Machine-learning estimates, not calculations

estimated HSE06 predicts that interstitial Fe and a vacant Hf site on neighbouring sites in monoclinic HfO2 (remark: shallow levels aren't counted) has a ε(-3/-4) referenced to the valence band edge of 5.14 eV.
surrogate HSE06 gives sodium at a carbon site paired with interstitial fluorine in 4H-SiC (remark: shallow levels aren't counted) a ε(-2/-3) − E_V of 2.93 eV.
ML-estimated HSE06 gives interstitial Cl beside Te substituting for O in α-Al2O3 (remark: shallow levels aren't counted) a transition level for 0/-1 relative to the VBM of 4.59 eV.